Estimates for ideal, clean interfaces

According to estimated r²SCAN+rVV10, a cubic FeCo (110)/rhombohedral LiCoO2 (0001) stack (remark: this method failed a lab check: work of separation) has a separation work of 1 J m⁻².
According to estimated r²SCAN+rVV10, a hexagonal ZrTe (11-20)/orthorhombic ScGe (001) stack has a separation work of 1.4 J m⁻².
According to estimated r²SCAN+rVV10, P-62m CaAgP(0001) on P42/mbc PdSe(100) has a separation work of 1.6 J m⁻².
According to estimated r²SCAN+rVV10, a monoclinic ZrTe3 (10-1)/cubic ScPt (110) stack has a separation work of 1.7 J m⁻².
At the estimated r²SCAN+rVV10 level, a cubic NbO (100)/cubic Ti3AlC (110) stack shows a separation work of 4.6 J m⁻².
At the estimated r²SCAN+rVV10 level, a tetragonal ZnSnP2 (110)/orthorhombic Sb2Se3 (100) stack shows a separation work of 0.4 J m⁻².
According to estimated r²SCAN+rVV10, a cubic LaPb3 (111)/cubic Mg2Si (111) stack (remark: this method failed a lab check: work of separation) has a separation work of 0.8 J m⁻².
At the estimated r²SCAN+rVV10 level, a tetragonal Pt3Ge (112)/cubic NdCd (100) stack shows a separation work of 4.2 J m⁻².